Crystal	Symmetry	System	Method	Remark	Result
orthorhombic Pd7Se4	P21212, #18	(001) facet	ML-r2SCAN	-	r²SCAN adsorption energy of CO -1.46 eV
non-crystalline (GeO2)0.45(SnO2)0.29(WO3)0.17(ZnO)0.09	-	-	ML-r2SCAN	a learned potential made the glass	static k value 9.7